Estimates from a network trained on simulations for materials that may not exist.

Calculations on a HfTe2 contact to monolayer PtSe2 with ML-r2SCAN+rVV10 with HSE06 band edges (remark: this method failed a lab check) yield a Schottky barrier Φ_n of 0.80 eV.

Calculations on monolayer ZrSe3 on In(001) with ML-r2SCAN+rVV10 with HSE06 band edges (remark: this method failed a lab check) yield a Schottky barrier Φ_n of 0.38 eV.